- CaAg3Ga2 [P6/mmm]: ML-DFT (r2SCAN) predicted band gap 0.0 eV
- Sr2PtGeO6 [Fm-3m]: ML-DFT (r2SCAN) predicted band gap 0.3 eV
- Ga2S3 [I-42d]: ML-DFT (r2SCAN) predicted band gap 2.5 eV
- AlCrBiO6 [P42nm]: ML-r2SCAN+U predicted band gap 0.5 eV